# Values estimated by a neural network for possibly hypothetical materials (not calculations)

Within ML-r²SCAN, Cr3Mn3GeSb2 in P-62m is found to have a sunlight absorbed by an opaque piece of 52.8 %.

trigonal Be$_4$MgSrAs$_4$ in P-3m1 was studied in ML-r²SCAN and r²SCAN+rVV10, where its birefringence equals 0.114.

triclinic MnS$_4$O$_{11}$ in P-1 was studied in ML-r²SCAN+U, where its hydrostatic bulk modulus equals 13 GPa.

the tetragonal Ta$_9$O$_{25}$P(0 0 1) surface in I-4 was studied in ML-r²SCAN, where its tensile surface stress averaged over directions equals 1.26 N/m.